Surrogate-model predictions

Q: What does estimated HSE06 give for Coᵢ–Pd_{Si} in c-elemental silicon (remark: shallow levels aren't counted)?
A: The (0/−) charge transition level above the VBM is 0.89 eV.

Task: estimate the ML-HSE06 result for Be on In's site next to Sc on In's site in bixbyite In2O3 (Ia-3) (remark: shallow levels aren't counted).
Answer: (0/−) charge transition level above the VBM 1.24 eV

Q: What does ML-HSE06 give for a vacancy of In next to a vacancy of Zn in InGaZnO4 (P2/m) (an ordered alloy) (remark: shallow levels aren't counted)?
A: The (−/2−) charge transition level above the VBM is 1.56 eV.

Q: What does ML-HSE06 give for Znᵢ–Br_{Te} in cubic zinc telluride (remark: shallow levels aren't counted)?
A: The (3+/+) charge transition level above the VBM is 0.79 eV.